Calculated results with some random noise added

When interstitial Li beside an In_Hf substitution in monoclinic HfO2 (P21/c) is calculated with approximate HSE06 (remark: some electrons of In_Hf–Li_i(-2) may be the host's own; some electrons of Li_i(-1) may be the host's own), the pair binding energy at total charge -2 is 0.13 eV.